Estimates, from a fitted model

Table. ML-estimated Vickers hardness H_V [GPa].
H15C24Se is 2.3
ScRh3B0.9C0.1 is 10
MgO2 is 9
W2TaC is 11
Cu3.09Ga8.91Yb is 5.4
FeBa8 is 0.55
Mg6Ba is 1.8
Fe2PrSb2 is 3.3